Properties predicted by machine learning (not simulated directly):

We ran ML-r²SCAN on LaMn4Ge6 in I-42m and found that its speed of longitudinal sound waves is 4.32 km s⁻¹.
We ran ML-r2SCAN+rVV10 on H14Te13As8 in R-3, rhombohedral (at 300 kelvin) and found that its isochoric heat capacity per unit volume is 1.36 MJ/(m³ K).
When Al3YGd2Si2O10N2 in I4_1/a, tetragonal is calculated with ML-r²SCAN, the T_D derived from the average phonon frequency is 870 K.
We ran ML-r²SCAN on Ag9Co4 in I-43m, cubic and found that its spin polarization P of the electric current is 67 %.